Machine-learning estimates, not calculations

## I4/mmm In(101) on I-42d CuInSe2(103)
surrogate r2SCAN+rVV10 results
remark: this method failed a lab check: work of separation
work of separation: 0.9 J/m2

## P6/mmm TaB2(0001) on Fm-3m K2Pt(111)
surrogate r2SCAN+rVV10 results
remark: this method failed a lab check: work of separation
work of separation: 0.9 J/m2